Estimates for ideal, clean interfaces

ML-estimated r²SCAN+rVV10 gives hexagonal ScB₂(101̄1) on top of hexagonal La₁₀Si₈O₃(101̄0) a work of separation of 2.24 J/m².
ML-estimated r²SCAN+rVV10 predicts that orthorhombic LaOS(110) on top of trigonal SrMg₂Bi₂(101̄1) has a work of separation of 0.9 J/m².
ML-estimated r²SCAN+rVV10 predicts that a film of Al(001) on fluorite-type NiSi₂(111) (remark: this method has passed no lab check, and failed one on pairs that react) has a work of separation of 1.95 J/m².
ML-estimated r²SCAN+rVV10 gives triclinic HfZrO₄(101) [baddeleyite (-101)] on top of rhombohedral RbSmSe₂(101̄1) a work of separation of 0.91 J/m².
ML-estimated r²SCAN+rVV10 predicts that cubic PtAl(110) on top of cubic Ag₂O(110) (remark: this method failed a lab check: work of separation) has a work of separation of 3.36 J/m².
ML-estimated r²SCAN+rVV10 gives tetragonal WSi₂(101) on top of cubic NaBr(100) (remark: this method failed a lab check: work of separation) a work of separation of 0.37 J/m².
ML-estimated r²SCAN+rVV10 gives hexagonal NbAu₂(101̄0) on top of orthorhombic ZnCl₂(100) (remark: this method failed a lab check: work of separation) a work of separation of 1.71 J/m².
ML-estimated r²SCAN+rVV10 predicts that rhombohedral Y₂C(0001) on top of orthorhombic BaAg₂(112) has a work of separation of 1.61 J/m².
ML-estimated r²SCAN+rVV10 gives a film of Pd(111) on Mo-ended A15-type Mo₃Si(110) (remark: this method has passed no lab check, and failed one on pairs that react) a work of separation of 4.61 J/m².
ML-estimated r²SCAN+rVV10 predicts that cubic LuPd(110) on top of cubic Ge(111) (remark: this method failed a lab check: work of separation) has a work of separation of 2.59 J/m².
ML-estimated r²SCAN+rVV10 predicts that orthorhombic CoB(210) on top of orthorhombic MoO₃(100) (remark: this method failed a lab check: work of separation) has a work of separation of 1.24 J/m².
ML-estimated r²SCAN+rVV10 gives P42/mnm IrO2(100) on P4/mmm MnPd(101) a work of separation of 3.23 J/m².
ML-estimated r²SCAN+rVV10 predicts that tetragonal CuAu(001) on top of orthorhombic Te₂SO₇(010) (remark: this method failed a lab check: work of separation) has a work of separation of 0.55 J/m².
ML-estimated r²SCAN+rVV10 predicts that P-6m2 NbN(10-10) on I-43m Li3NbO4(100) (remark: this method failed a lab check: work of separation) has a work of separation of 1.72 J/m².
ML-estimated r²SCAN+rVV10 predicts that orthorhombic BaNb₂O₆(001) on top of cubic LaN(100) has a work of separation of 1.84 J/m².
ML-estimated r²SCAN+rVV10 predicts that cubic HoRh(100) on top of tetragonal Nb₃B₂(111) has a work of separation of 4.69 J/m².